{"compound": "PuSb4Te7", "space_group": "Pbam", "system": "(041) facet", "method": "ML-RPBE", "hydrogen adsorption energy calculated with the RPBE functional [eV]": 0.4}